Crystal & Symmetry & System & Functional & Remark & Result \\
\hline
orthorhombic Rb2CdO2 & Pbcn & (001) face & ML-r2SCAN+rVV10 & - & surface energy 0.53 J/m² \\
Ba2Si21Mo3Se50 & P-6m2 & Se on Si's site & ML-HSE06 & further charges may be stable & transition level above valence band (0/-1) 1.09 eV \\
orthorhombic Hf2SnO6 & Pbcn & (110) face & ML-r2SCAN & - & surface energy 1.59 J/m² \\
rhombohedral RhTe & R-3m & (10-11) face & ML-r2SCAN & - & work function 4.71 eV \\